ML-DFT-r2SCAN predicts that melt-quenched amorphous 32.5Ta₂O₅·53TeO₂·14.6SiO₂ (remark: a learned potential made the glass) has a static dielectric constant of 17.4.
ML-r²SCAN+rVV10 predicts that BeSiSe₃(101) surface (space group P4₂/mnm) has an ionization potential of 6.04 eV.
ML-DFT-r2SCAN predicts that ScTi7N8 (space group Fm-3m) has a shear modulus of 200 GPa.
ML-DFT-r2SCAN gives intermetallic Fe₂MnSn(110) surface (space group Fm3̄m) an adsorption energy of O by r2SCAN of -1.07 eV.
ML-r²SCAN with HSE06 band edges gives the TaPt₃/ZnO(101̄0) metal-semiconductor junction (remark: this method failed a lab check) an electron barrier of -0.09 eV.
ML-DFT-r2SCAN predicts that the Au₃Zr–amorphous Al₂O₃ interface (remark: a learned potential made the glass) has a unrelaxed work of separation of 1.37 J/m².
ML-DFT-HSE06 predicts that Ca₂MnSnO₆ (calcium manganese tin oxide) (space group P2₁/c) has an electronic permittivity of 4.89.
ML-DFT-r2SCAN gives Zr₆SnSb₂ (zirconium tin antimonide) (space group P6̄2m) a bulk modulus of 114 GPa.